Task: estimate the ML-r2SCAN + SOC result for Cs2LaAtO6 [Fm-3m].
Answer: spin-splitting coefficient αVB 0.000 eV Å

Q: What does ML-r2SCAN + SOC give for rhombohedral Sr7Ti(BO3)6 [R-3]?
A: The spin-splitting coefficient αVB is 0.000 eV Å.

Q: What does ML-r2SCAN + SOC give for NaY(CO3)F2 [Pnma]?
A: The spin-splitting coefficient αVB is 0.000 eV Å.

Task: estimate the ML-r2SCAN + SOC result for trigonal potassium hexafluoroplumbate(IV) [P-3m1].
Answer: spin-splitting coefficient αVB 0.000 eV Å

Q: What does ML-r2SCAN + SOC give for hexagonal Ge2O3(TeO3) [P63mc]?
A: The spin-splitting coefficient αVB is 0.070 eV Å.

Q: What does ML-r2SCAN + SOC give for orthorhombic Tl2LiCl3 [Cmcm]?
A: The spin-splitting coefficient αVB is 0.000 eV Å.

Q: What does ML-r2SCAN + SOC give for Sc2O2S [Pnnm]?
A: The spin-splitting coefficient αVB is 0.000 eV Å.

Q: What does ML-r2SCAN + SOC give for orthorhombic Ca2AcTaN4 [Pmn21]?
A: The spin-splitting coefficient αVB is 0.243 eV Å.

Q: What does ML-r2SCAN + SOC give for trigonal CsKSeN [P3m1]?
A: The spin-splitting coefficient αVB is 0.081 eV Å.

Task: estimate the ML-r2SCAN + SOC result for trigonal LiHoCdP2 [P3m1].
Answer: spin-splitting coefficient αVB 0.108 eV Å

Q: What does ML-r2SCAN + SOC give for Ni4In2O7 [P63/mmc]?
A: The spin-splitting coefficient αVB is 0.000 eV Å.

Q: What does ML-r2SCAN + SOC give for monoclinic Rb3Cs2NpO6 [C2/m]?
A: The spin-splitting coefficient αVB is 0.000 eV Å.

Task: estimate the ML-r2SCAN + SOC result for triclinic C26H24Br6Ga2P2 [P-1].
Answer: spin-splitting coefficient αVB 0.000 eV Å

Task: estimate the ML-r2SCAN + SOC result for orthorhombic Rb2AuBr3 [Pnma].
Answer: spin-splitting coefficient αVB 0.000 eV Å

Task: estimate the ML-r2SCAN + SOC result for orthorhombic InSn2SbTe5 [Cmc21].
Answer: spin-splitting coefficient αVB 0.742 eV Å

Task: estimate the ML-r2SCAN + SOC result for pavonite (AgBi3S5).
Answer: spin-splitting coefficient αVB 0.000 eV Å

Task: estimate the ML-r2SCAN + SOC result for orthorhombic K3Cd2Br3F4 [Immm].
Answer: spin-splitting coefficient αVB 0.000 eV Å

Q: What does ML-r2SCAN + SOC give for orthorhombic RbTlSbF5 [Cmcm]?
A: The spin-splitting coefficient αVB is 0.000 eV Å.

Task: estimate the ML-r2SCAN + SOC result for tetragonal technetium(IV) oxide [I41/a].
Answer: spin-splitting coefficient αVB 0.000 eV Å

Task: estimate the ML-r2SCAN + SOC result for monoclinic Ca3Hg2I4Cl6 [C2/c].
Answer: spin-splitting coefficient αVB 0.000 eV Å

Q: What does ML-r2SCAN + SOC give for orthorhombic CaLaAgTe2S [Cmcm]?
A: The spin-splitting coefficient αVB is 0.000 eV Å.

Task: estimate the ML-r2SCAN + SOC result for CsLi2InS3 [Pnma].
Answer: spin-splitting coefficient αVB 0.000 eV Å

Task: estimate the ML-r2SCAN + SOC result for tetragonal KLiAgAsS4 [I-4].
Answer: spin-splitting coefficient αVB 0.078 eV Å

Task: estimate the ML-r2SCAN + SOC result for stibiocolumbite (NbSbO4).
Answer: spin-splitting coefficient αVB 0.097 eV Å